Estimates, from a fitted model

Columns: ML-estimated energy of formation [eV atom⁻¹]; ML-estimated Debye temperature θ_D [kelvins]; ML-estimated rigidity modulus [gigapascals]
Na<sub>2</sub>YF<sub>5</sub> = -3.74 402 27.8
CaB<sub>7</sub> = -0.41 876 93
CI<sub>3</sub> = 0.33 110 5.4
CuAs<sub>0.9</sub>Cr<sub>0.1</sub>O<sub>5.5</sub>H<sub>4</sub> = -1.14 386 21.5
AlRbI<sub>4</sub> = -1.17 101 4.50
Ta<sub>2</sub>Ge = -0.38 345 105
Sb<sub>3</sub>N<sub>5</sub> = 0.45 318 44.2
Ni3.3Ir2.7 = 0.00 395 127
AgBr<sub>2</sub> = -0.36 133 7.1
MnV<sub>2</sub>Co = -0.23 441 79
Ga<sub>2</sub>Ni = -0.34 341 43.9
R-3m Nb<sub>2</sub>W<sub>2</sub>O<sub>11</sub> = -2.46 291 29.6
K<sub>5</sub>GaO<sub>4</sub> = -1.72 291 15.0
CaF<sub>6</sub>Mn<sub>2</sub> = -3.38 408 30.6
KZr2FeO6 = -2.97 495 64
Lu<sub>2</sub>Se<sub>3</sub> (lutetium sesquiselenide) (Pnma) = -2.02 212 28.5
Ce5Sb3 = -1.06 196 29.7
K<sub>6</sub>Ir<sub>3</sub>C<sub>2</sub>Cl<sub>24</sub> = -1.20 151 5.8
CaO<sub>2</sub> (calcium dioxide) = -2.26 556 56
Ti<sub>4</sub>Sn = -0.30 346 47.6
Mg2Ag = -0.14 294 22.6
Gd<sub>2</sub>SBr<sub>2</sub>O<sub>4</sub> = -2.64 241 23.1
P63/mcm Sc5Bi3 = -0.76 241 37.3
Ba<sub>15</sub>TiS<sub>17</sub> = -2.32 233 23.9
GdSn = -0.84 229 35.9
AlP<sub>3</sub> = -0.39 467 51
NaMgCl<sub>3</sub> = -2.18 299 14.6
MgNbN2 = -1.41 742 172
I4<sub>1</sub>/amd Cs<sub>2</sub>PbH<sub>2</sub>Br<sub>2</sub>O<sub>6</sub> = -0.91 155 8.5
OIr = -0.42 311 82
TiNi<sub>2</sub>Ir = -0.51 417 113
TiZnAu<sub>2</sub>O<sub>6</sub> = -1.35 309 42.9